Values estimated by a neural network

At the ML-r²SCAN level, Co in Pd at 400 K shows a grain boundary segregation free energy of -0.2 eV.